Neural-network predictions for known or invented materials (not simulated directly).

Within ML-r²SCAN, Ga and Ac on each other's sites in AcGaO3 in Pnma (charge: 0) is found to have a defect formation energy E_form of a closely spaced antisite pair of 5.74 eV. Within ML-r²SCAN, one erbium and one aluminum atom with their lattice sites swapped in Dy2ErAlP4 in P2/m (charge: 0) is found to have a defect formation energy E_form of a closely spaced antisite pair of 0.01 eV. Within ML-r²SCAN, one indium and one molybdenum atom with their lattice sites swapped in InMo4S8 in F-43m (charge: 0) is found to have a defect formation energy E_form of a closely spaced antisite pair of 3.39 eV. One oxygen and one titanium atom with their lattice sites swapped in Ba2Ti2Si3O12 in P2_13 (charge: 0) was studied in ML-r²SCAN, where its defect formation energy E_form of a closely spaced antisite pair equals 9.84 eV. One yttrium and one silicon atom with their lattice sites swapped in Y3Si2 in P4/mbm (charge: 0) was studied in ML-r²SCAN, where its defect formation energy E_form of a closely spaced antisite pair equals 4.53 eV. Hg and Nb on each other's sites in Hg2Nb9N8 in R3m (charge: 0) was studied in ML-r²SCAN, where its defect formation energy E_form of a closely spaced antisite pair equals 4.28 eV. One copper and one palladium atom with their lattice sites swapped in CuPd3 in I4/mmm (charge: 0) was studied in ML-r²SCAN, where its defect formation energy E_form of a closely spaced antisite pair equals 0.10 eV. One tin and one platinum atom with their lattice sites swapped in Pt2Sn5 in P4/mbm (charge: 0) was studied in ML-r²SCAN, where its defect formation energy E_form of a closely spaced antisite pair equals 1.87 eV. Within ML-r²SCAN, one nickel and one protactinium atom with their lattice sites swapped in PaNi3 in R-3m (charge: 0) is found to have a defect formation energy E_form of a closely spaced antisite pair of 3.02 eV. One germanium and one nickel atom with their lattice sites swapped in Y7Th2Ni7Ge6 in P-43m (charge: 0) was studied in ML-r²SCAN, where its defect formation energy E_form of a closely spaced antisite pair equals 1.49 eV. One barium and one gallium atom with their lattice sites swapped in Ba4Ga2Te2S5 in P4/mbm (charge: 0) was studied in ML-r2SCAN+rVV10, where its defect formation energy E_form of a closely spaced antisite pair equals 4.38 eV. Within ML-r²SCAN, one chromium and one tantalum atom with their lattice sites swapped in Ta2Cr2Ru3 in C2/m (charge: 0) is found to have a defect formation energy E_form of a closely spaced antisite pair of 0.25 eV.